Properties predicted by machine learning for real and hypothetical materials

| formula | method | ρ$_{mass}$ [g/cm³] |
|---|---|---|
| amorphous Si80Sr16La4 oxide | an ML model of a learned potential | 2.77 |
| amorphous silicon-arsenic-antimony-tellurium-sulfur (23 at.% Si, 10 at.% As, 6 at.% Sb, 31 at.% Te and 30 at.% S) | an ML model of a learned potential | 3.47 |
| amorphous tellurium-selenium (46 at.% Te and 54 at.% Se) | an ML model of a learned potential | 5.02 |
| amorphous Te$_{14.9}$Y$_{10.8}$Ta$_{8.1}$O$_{66.2}$ | an ML model of a learned potential | 5.46 |
| amorphous germanium-arsenic-tellurium-selenium (20 at.% Ge, 33 at.% As, 40 at.% Te and 7 at.% Se) | an ML model of a learned potential | 5.01 |
| amorphous As81Ta19 oxynitride with 37% N | an ML model of a learned potential | 4.94 |
| amorphous Si63Sr21Y16 oxynitride with 36% N | an ML model of a learned potential | 3.55 |
| amorphous Si$_{22.5}$Al$_{9.1}$La$_{1.8}$Ti$_{1.8}$O$_{64.9}$ | an ML model of a learned potential | 2.53 |
| amorphous Al$_{17.5}$Si$_{14.1}$Sc$_{5.6}$O$_{62.8}$ | an ML model of a learned potential | 2.71 |
| amorphous gallium-silicon-arsenic-selenium (31 at.% Ga, 9 at.% Si, 27 at.% As and 33 at.% Se) | an ML model of a learned potential | 4.44 |
| amorphous gallium-germanium-arsenic-selenium-sulfur (10 at.% Ga, 7 at.% Ge, 23 at.% As, 22 at.% Se and 38 at.% S) | an ML model of a learned potential | 3.56 |
| amorphous Ga59La41 oxide | an ML model of a learned potential | 5.14 |